Learned estimates of DFT results for materials that may not exist.

Formula  Symmetry  Functional  Remark  Result
Fe2LaGeN(112)  Cmcm, No. 63  an ML model of the study of adsorption in HSE06 (starting from r2SCAN's structures)  -  hybrid-DFT (HSE06) adsorption energy for *H -1.1 eV
amorphous Ta48Ti26Cu26 oxide  -  ML-r2SCAN+rVV10  a learned potential made the glass  ΔE_f -2.8 eV atom⁻¹
Pt3Pb/α-Ga2O3(0001) interface  -  ML-r2SCAN meta-GGA  -  areal energy density of the interface 1.1 J/m2
Ni6GeO8  Fm-3m, No. 225  ML-r2SCAN+U  -  predicted band gap E_g 3.4 eV
film of bcc tungsten(111) on zinc fluoride (100), coincidence cell 2  -  ML-r2SCAN+rVV10  this method failed a lab check  separation work 1.7 J/m2
bismuth(0001)/1L-PbI2  -  ML-r2SCAN+rVV10 with HSE06 band edges  this method failed a lab check  n-SBH -0.1 eV
Ti2AlN/indium phosphide (110) interface  -  ML-r2SCAN meta-GGA  -  areal energy density of the interface -0.6 J/m2
monolayer HfS2 on Re(10-10)  -  ML-r2SCAN+rVV10 with HSE06 band edges  this method failed a lab check  n-SBH 0.6 eV
Sn7Fe8GeSe24  P1, No. 1  ML-HSE06 hybrid DFT  -  predicted band gap E_g 0.8 eV
Sr3GeO  Pm-3m  ML-r2SCAN+rVV10  -  mean linear CTE at room temperature 15 ×10⁻⁶ K⁻¹
K2SrHgSb2 (potassium strontium mercury antimonide)  Pmc2_1, No. 26  ML-r2SCAN meta-GGA  -  mean linear CTE at room temperature 21 ×10⁻⁶ K⁻¹
CsTlVS3  P-1  ML-r2SCAN+rVV10  -  effective hole mass 4 m_e